1. monoclinic Sr2NpHfS6(011) [P2_1/c]: ML-RPBE ΔE_HCOO* (RPBE) -1.2 eV
2. hexagonal BaScGe2(10-12) [P-6m2]: ML-RPBE E_ads(H) from RPBE -0.4 eV
3. NaAlNbCl6 [R-3], (21-31) surface: ML-RPBE E_ads(N) from RPBE 0.9 eV
4. cubic Ba2TiO4(100) [Fd-3m]: ML-RPBE E_ads(O) from RPBE 2.2 eV
5. tetragonal AcMnN2(112) [I-42d]: an ML model of the study of adsorption in HSE06 (starting from r²SCAN's structures) HSE06 adsorption energy of Cl -2.1 eV
6. RuNb5 [Cmmm], (131) surface: ML-r²SCAN DFT-r2SCAN H2O adsorption energy -0.8 eV
7. cubic Ag2WO4(100) [Fd-3m]: ML-RPBE E_ads(H) from RPBE 0.4 eV
8. orthorhombic Sc2HfZrCo4(110) [Immm]: ML-RPBE E_ads(H) from RPBE -0.8 eV
9. NiCo3O2 [P1], (001) surface: an ML model of the study of adsorption in HSE06 (starting from r²SCAN's structures) HSE06 adsorption energy of COOH -0.8 eV
10. tetragonal Ru9Ge4B2(110) [I-42m]: an ML model of the study of adsorption in HSE06+D4 (starting from r²SCAN+rVV10's structures) ΔE_ads(CO) at the HSE06-D4 level -2.2 eV
11. monoclinic FeSiB(20-1) [C2/m]: an ML model of the study of adsorption in HSE06 (starting from r²SCAN's structures) HSE06 adsorption energy of HCOO -1.8 eV
12. orthorhombic Dy2Ni3B5(101) [Ibam]: ML-RPBE E_ads(C) from RPBE 1.9 eV
13. monoclinic Ta3AgSi(010) [Pc]: ML-r²SCAN Ead of H using r²SCAN -1.1 eV
14. Y6Ga2S3 [C2/m], (113) surface: ML-RPBE ΔE_CO* (RPBE) -1.8 eV
15. cubic Nb3Se(111) [Pm-3n]: ML-r²SCAN Ead of F using r²SCAN -2.4 eV
16. cubic TiMn7Ni8Sb8(110) [F-43m]: an ML model of the study of adsorption in HSE06 (starting from r²SCAN's structures) HSE06 adsorption energy of CO -1.8 eV
17. tetragonal Cr4NiB4(112) [P4_2/mmc]: an ML model of the study of adsorption in HSE06+D4 (starting from r²SCAN's structures) ΔE_ads(CO) at the HSE06-D4 level -2.3 eV
18. tetragonal Zr8Ti2BMoN12(114) [P-4m2]: ML-r²SCAN Ead of H using r²SCAN -0.8 eV
19. Zr2CuBi3 [P-4m2], (110) surface: ML-r²SCAN Ead of F using r²SCAN -2.0 eV
20. eta-Fe5Si3(0001): ML-RPBE E_ads(N) from RPBE 0.1 eV
21. Rh4Fe2Pt [R-3m], (0001) surface: ML-r²SCAN Ead of N using r²SCAN 0.4 eV
22. orthorhombic La3Ge2Si(010) [Cmcm]: ML-RPBE E_ads(O) from RPBE -1.8 eV
23. tetragonal AgIn3P2Se2(001) [P-4m2]: an ML model of the study of adsorption in HSE06+D4 (starting from r²SCAN's structures) ΔE_ads(H2O) at the HSE06-D4 level -0.4 eV
24. orthorhombic Ta3As(113) [Cmcm]: an ML model of the study of adsorption in HSE06+D4 (starting from r²SCAN's structures) HSE06-D4 Ead of H -1.4 eV